Estimates, from a fitted model

Li2Ti2CoB2Ir is known to have a room-temperature ML-estimated Debye temperature θ_D of 430 K.

Tl2MgGeS4 is known to have a room-temperature ML-estimated band gap of 3.07 electron-volts.

LaTaAsS is known to have a room-temperature ML-estimated Youngs modulus of 110 GPa.

Cd0.05Zn0.95In2Se3S is known to have a room-temperature ML-estimated band gap of 1.98 electron-volts.